crystal; space group; case; method; remark; result
Mg7Ti17Fe7GeC7; Cmmm; -; ML-r2SCAN meta-GGA; -; estimated band gap 0.0 eV
β-In0.5Ga1.5O3/β-Al0.5Ga1.5O3 heterojunction, coherently strained to (010)-oriented β-Ga2O3; -; -; an ML model of a dielectric-dependent hybrid with spin–orbit coupling; this method failed a lab check; hole barrier from the first layer into the second 0.0 eV
In0.125Ga0.875As/InAs0.0625P0.9375 heterojunction, coherently strained to (001)-oriented GaSb; -; -; ML-HSE06 with spin–orbit coupling; this method failed a lab check; hole barrier from the first layer into the second 0.5 eV
F-43m CdS(100) on F-43m NbRuSb(100), fit 2; -; -; ML-r²SCAN+rVV10 with HSE06 band edges; -; valence offset (film less substrate) -1.2 eV
Cu2Ru2O5; P1; -; ML-r2SCAN meta-GGA; -; plasma frequency 0.9 eV
LuSc on amorphous Al2O3; -; -; ML-r2SCAN meta-GGA; a learned potential made the glass; unrelaxed work of separation 4.6 J/m²
ScIn5Al6O18; Cm; (010) surface plane; ML-r2SCAN meta-GGA; -; ionization potential 6.4 eV
β-Al0.75In0.25GaO3/β-Al0.75Ga1.25O3 on β-Al0.75Ga1.25O3(010); -; -; an ML model of a dielectric-dependent hybrid with spin–orbit coupling; this method failed a lab check; electron barrier from the first layer into the second 0.3 eV